Every entry in this file is a machine-learned estimate of what the listed functional would return, not a calculated or measured result. Some random noise has been added.

Using estimated HSE06, we find that the binding energy (separated minus paired, all defects neutral) for La at a site normally held by Si and substitutional Y on the Ge site on neighbouring sites in SiGe, ordered as zinc blende (the real alloy is random) is 2.3 eV.
For reference, the estimated HSE06 interstitial binding energy (relative to the existing neutral cluster and a distant neutral interstitial, positive if bound) for the complex formed when one Zn atom in an interstitial position joins a vacancy decorated with two Sn on adjacent substitutional sites in silicon is 3.42 eV.
For a system consisting of an extra S atom between lattice sites held at a cluster of three Sn substituted next to a vacancy in Si, the estimated HSE06 trap binding energy (last interstitial only, all species neutral, positive if trapped) is about 3.66 eV.
Result for an interstitial Li atom attached to a single SiV defect in Ge (Fd-3m), estimated HSE06 level, incremental binding energy (separate cluster and interstitial minus the combined complex, all neutral): 1.59 eV.
The estimated HSE06 data give the neutral-pair binding energy for a pair of adjacent defects in SiGe, ordered as zinc blende (the real alloy is random) comprising Li occupying one Si site and Cr substituting for Si as 1.1 eV.
If you need the neutral-state binding energy for the H-on-Ge substitution directly beside an interstitial O atom in SiGe (F-43m), estimated HSE06 gives 2.29 eV.
According to estimated HSE06, the overall cluster binding energy (all species neutral, positive when more stable than the fully separated parts) for a vacant site bordered by two S and two N in substitutional positions in silicon equals about 10.76 eV.
According to estimated HSE06, the binding energy (cost of moving the two defects far apart, all species neutral) for an extra Zr atom between lattice sites and Al occupying one Ge site side by side in Ge equals 1.8 eV.
Entry for a defect pair in germanium with a single O atom replacing Ge next to Zn on a host lattice site: estimated HSE06 defect-pair binding energy (all species neutral, positive for attraction) = about 1.5 eV.
If estimated HSE06 is used for silicon with substitutional C sitting right next to an interstitial N atom, the resulting pair binding strength (energy by which the neutral pair lies below its separate neutral constituents) is 0.7 eV.
The sequential binding energy (energy with which the preformed neutral cluster holds one further neutral interstitial) for Co at an interstitial site held at a dopant-vacancy complex of composition CV in Ge (Fd-3m), according to estimated HSE06, is 4.2 eV.
The estimated HSE06 number for the binding energy (separated minus paired, all defects neutral) of a pair of adjacent defects in SiGe, ordered as zinc blende (the real alloy is random) comprising an interstitial Fe atom and the Ba_Ge substitutional defect is 2.2 eV.
For a defect pair in SiGe (F-43m) with an interstitial Al atom next to one H atom in place of a host Si atom, estimated HSE06 gives the pairing energy (isolated neutral defects minus neutral pair, positive if bound) as about 4.3 eV.
In estimated HSE06, the neutral-pair binding energy (positive when the pair is more stable than its separate neutral parts) associated with Ge with the Au_i defect sitting right next to an extra N atom between lattice sites is 1.5 eV.
For a system consisting of the AlSb3V cluster in silicon (remark: all defects neutral), the estimated HSE06 overall binding energy is about 6.4 eV.
